Learned estimates of DFT results for real and hypothetical materials (not calculations).

When a neutral V_{Zn} center in Se1 Te2 Zn3 (space group Cc, No. 9) (Zn-rich regime) is calculated with ML-DFT (r2SCAN), the defect formation energy is 2.74 eV. We ran ML-DFT (r2SCAN) on a neutral V_{P} center in Cu3 P7 Sn1 (space group P2₁/m, No. 11) (P-rich regime) and found that its defect formation energy is 2.01 eV. When a neutral V_{O} center in ordered CaHf₀.₅Zr₀.₅O₃ (space group R3, No. 146) (O-rich regime) is calculated with ML-DFT (r2SCAN), the defect formation energy is 7.16 eV. We ran ML-DFT (r2SCAN) on a neutral V_{O} center in O12 Rb7 Tl1 (space group Im3̄, No. 204) (O-rich regime) and found that its defect formation energy is 0.18 eV. When a neutral V_{Ni} center in Li1 Ni3 Y4 (space group I4/mmm, No. 139) (Ni-rich regime) is calculated with ML-DFT (r2SCAN), the defect formation energy is 0.83 eV. When a neutral V_{Pd} center in Ag3 Pd6 Si2 Sn2 (space group R3̄m, No. 166) (Pd-rich regime) is calculated with ML-DFT (r2SCAN), the defect formation energy is 1.13 eV. We ran ML-r2SCAN+rVV10 on a neutral V_{S} center in Ce1 Li1 S3 Sr1 (space group Pnma, No. 62) (S-rich regime) and found that its defect formation energy is 4.87 eV. When a neutral V_{Y} center in Sc1 Te5 Y4 (space group I4/mmm, No. 139) (Y-rich regime) is calculated with ML-r2SCAN+rVV10, the defect formation energy is 0.12 eV. We ran ML-DFT (r2SCAN) on a neutral V_{As} center in As2 Rh3 Y1 (space group C2/m, No. 12) (As-rich regime) and found that its defect formation energy is 3.26 eV. When a neutral V_{Se} center in Pd1 Se2 Te1 (space group P4₂/m, No. 84) (Se-rich regime) is calculated with ML-DFT (r2SCAN), the defect formation energy is 1.59 eV. We ran ML-DFT (r2SCAN) on a neutral V_{O} center in Ge5 Li4 O12 (space group P1̄, No. 2) (O-rich regime) and found that its defect formation energy is 3.61 eV. We ran ML-DFT (r2SCAN) on a neutral Sn vacancy in BaSnSb2S6 (space group P21/m) (Sn-rich) and found that its defect formation energy is 2.50 eV. We ran ML-DFT (r2SCAN) on a neutral V_{O} center in K1 O12 P4 Pr1 (space group P2₁, No. 4) (O-rich regime) and found that its defect formation energy is 3.88 eV. When a neutral Cd vacancy in MgZnCdSi7As7 (space group I41/acd) (Cd-rich) is calculated with ML-r2SCAN+rVV10, the defect formation energy is 1.42 eV. When a neutral Ac vacancy in LaAc7O12 (space group C2/c) (Ac-rich) is calculated with ML-DFT (r2SCAN), the defect formation energy is 11.93 eV. We ran ML-DFT (r2SCAN) on a neutral O vacancy in La3SbO3 (space group C2/m) (O-rich) and found that its defect formation energy is 6.47 eV. We ran ML-DFT (r2SCAN) on a neutral V_{P} center in Ba1 Ni2 P2 (space group I4/mmm, No. 139) (P-rich regime) and found that its defect formation energy is 2.37 eV. When a neutral V_{Cu} center in Ag2 Cu1 Sb1 Se4 (space group I4̄2m, No. 121) (Cu-rich regime) is calculated with ML-r2SCAN+rVV10, the defect formation energy is 0.56 eV. When a neutral V_{Ir} center in Ir1 Y1 (space group Pm3̄m, No. 221) (Ir-rich regime) is calculated with ML-DFT (r2SCAN), the defect formation energy is 1.11 eV. We ran ML-r2SCAN+rVV10 on a neutral V_{Ir} center in Co3 Hf8 Ir1 Se4 (space group R3̄m, No. 166) (Ir-rich regime) and found that its defect formation energy is 3.57 eV. When a neutral Ag vacancy in AgCdInS3 (space group Cm) (Ag-rich) is calculated with ML-r2SCAN+rVV10, the defect formation energy is 0.82 eV. We ran ML-DFT (r2SCAN) on a neutral V_{Hg} center in Al1 Hg1 Pd6 (space group Fm3̄m, No. 225) (Hg-rich regime) and found that its defect formation energy is 1.92 eV. We ran ML-DFT (r2SCAN) on a neutral C vacancy in Hf2TcWC3 (space group C2/m) (C-rich) and found that its defect formation energy is 0.92 eV. When a neutral V_{O} center in O6 Po1 Ti2 (space group Pbcn, No. 60) (O-rich regime) is calculated with ML-DFT (r2SCAN), the defect formation energy is 3.49 eV.